Surrogate-model predictions

{"compound": "Pbcn FeAl3Si2(001) on Pm-3m TiRu(110)", "method": "ML-predicted r2SCAN+rVV10", "separation work [J/m^2]": 3.95}